Neural-network predictions:

Task: estimate the ML model of a dielectric-dependent hybrid+SOC result for the PbGe0.5Hf0.5O3/KNbO3 heterojunction on SrHf0.25Ti0.75O3(001) (remark: this method failed a lab check).
Answer: electron barrier from the first layer into the second -1.08 eV

Task: estimate the ML-r²SCAN+rVV10, from the Fermi surface result for AcPtPb (P-6m2).
Answer: mean plasma frequency 3.82 eV

Task: estimate the ML-r²SCAN+U result for LaTi2Mn2CrO11 (C2).
Answer: electron effective mass 4.6 m_e

Task: estimate the ML-HSE06 result for Li in an interstitial position (Li_i) in HgSe (mercury selenide) (P3_221, No. 154) (remark: further charges may be stable).
Answer: transition level above valence band (+1/0) 1.49 eV